Estimated by a model fitted to DFT

With ML-predicted r2SCAN+rVV10, we obtain for NiMnSb (111) grown on InTaO4 (010) (remark: this method failed a lab check: work of separation) a work of separation of 2.02 J m⁻². With ML-predicted r2SCAN+rVV10, we obtain for Yb (111) grown on ScNi2 (100) a work of separation of 2.54 J m⁻². Calculations on I41/amd LuPO4(110) on P42/mnm SnO2(101) with ML-predicted r2SCAN+rVV10 yield a work of separation of 0.97 J m⁻². Calculations on Sb2Te2Se (0001) grown on KYS2 (0001) with ML-predicted r2SCAN+rVV10 yield a work of separation of 0.24 J m⁻². With ML-predicted r2SCAN+rVV10, we obtain for Ti2InN (0001) grown on YAg (110) a work of separation of 3.07 J m⁻². With ML-predicted r2SCAN+rVV10, we obtain for Nb2B3 (010) grown on NiSi (001) a work of separation of 3.97 J m⁻². Calculations on ZnO (10-10) grown on Cu2HgSiS4 (110) with ML-predicted r2SCAN+rVV10 yield a work of separation of 0.72 J m⁻². With ML-predicted r2SCAN+rVV10, we obtain for R-3m Bi2Se3(0001) on R-3m BaSiF6(11-20) a work of separation of 0.18 J m⁻². Calculations on hexagonal MoS2 (0001) grown on Ba3As2O8 (0001) with ML-predicted r2SCAN+rVV10 yield a work of separation of 0.34 J m⁻². With ML-predicted r2SCAN+rVV10, we obtain for Sr2NBr (10-14) grown on PbClF (001) a work of separation of 0.62 J m⁻². With ML-predicted r2SCAN+rVV10, we obtain for FePd (001) grown on SiS2 (100) (remark: this method failed a lab check: work of separation) a work of separation of 1.01 J m⁻². Calculations on NaBr (100) grown on SrCaSi (001) with ML-predicted r2SCAN+rVV10 yield a work of separation of 0.54 J m⁻². With ML-predicted r2SCAN+rVV10, we obtain for Ca3SnO (110) grown on PbF2 (110) a work of separation of 1.7 J m⁻². With ML-predicted r2SCAN+rVV10, we obtain for HgIn (01-12) grown on Cu6Sn5 (100) a work of separation of 1.36 J m⁻². With ML-predicted r2SCAN+rVV10, we obtain for Lu2WO6 (101) grown on YAlO3 (001) a work of separation of 2.36 J m⁻². Calculations on Hf3Si2 (100) grown on NdZn (110) with ML-predicted r2SCAN+rVV10 yield a work of separation of 2.74 J m⁻². With ML-predicted r2SCAN+rVV10, we obtain for HfS2 (0001) grown on BaHBr (001) a work of separation of 0.27 J m⁻². Calculations on P42/mnm IrO2(101) on I-42d CuGaTe2(110) with ML-predicted r2SCAN+rVV10 (remark: this method failed a lab check: work of separation) yield a work of separation of 1.16 J m⁻². Calculations on GeF2 (011) grown on BaS (100) with ML-predicted r2SCAN+rVV10 yield a work of separation of 0.75 J m⁻². With ML-predicted r2SCAN+rVV10, we obtain for P63/mmc Ti2AlC(0001) on 4H SiC(0001)B (remark: this method failed a lab check: work of separation) a work of separation of 6.49 J m⁻². Calculations on NbIr3 (111) grown on Ti3Al (0001) with ML-predicted r2SCAN+rVV10 yield a work of separation of 5.82 J m⁻². With ML-predicted r2SCAN+rVV10, we obtain for B-ended aluminium diboride-type MgB2 (0001) covered by Ag (111) (remark: this method has passed no lab check, and failed one on pairs that react) a work of separation of 2.75 J m⁻². With ML-predicted r2SCAN+rVV10, we obtain for WB (001) grown on AuSn (10-11) a work of separation of 2.14 J m⁻². With ML-predicted r2SCAN+rVV10, we obtain for BaO (100) grown on InGa3N4 (010) [wurtzite (11-20)] a work of separation of 1.7 J m⁻². Calculations on Gd2BiO2 (101) grown on Au (111) with ML-predicted r2SCAN+rVV10 yield a work of separation of 1.16 J m⁻². With ML-predicted r2SCAN+rVV10, we obtain for BaMoO3 (100) grown on TaIr3 (111) a work of separation of 2.79 J m⁻². With ML-predicted r2SCAN+rVV10, we obtain for Pm-3m ErMg(110) on Fm-3m Au(111) a work of separation of 3.19 J m⁻². With ML-predicted r2SCAN+rVV10, we obtain for ScSi (001) grown on BaCu2S2 (100) (remark: this method failed a lab check: work of separation) a work of separation of 2.71 J m⁻². With ML-predicted r2SCAN+rVV10, we obtain for Fe3Al (111) grown on YSi (111) a work of separation of 2.76 J m⁻². Calculations on Sb2Te3 (0001) grown on Cs2SnCl6 (111) with ML-predicted r2SCAN+rVV10 yield a work of separation of 0.23 J m⁻². Calculations on P63/mmc Pm(0001) on Pnma GeS(100) with ML-predicted r2SCAN+rVV10 (remark: this method failed a lab check: work of separation) yield a work of separation of 2.11 J m⁻². Calculations on Nb3Sn (110) grown on Sr3GeO (100) with ML-predicted r2SCAN+rVV10 (remark: this method failed a lab check: work of separation) yield a work of separation of 1.9 J m⁻².